# A fitted model's guesses for possibly hypothetical materials

ML-r²SCAN+rVV10 run on V3S(100) grown on Nb(100) finished: minimum atom–atom distance between film and substrate = 2.43 Å
ML-r²SCAN+rVV10 run on Fm-3m Co2FeAl(110) on Fdd2 Sr3P4(010) finished: minimum atom–atom distance between film and substrate = 2.26 Å
ML-r²SCAN+rVV10 run on ZnSe(110) grown on InGaP2(112) [zincblende (110)] finished: minimum atom–atom distance between film and substrate = 2.33 Å
ML-r²SCAN+rVV10 run on Cu(111) grown on Sc2Te3(001) finished: minimum atom–atom distance between film and substrate = 2.57 Å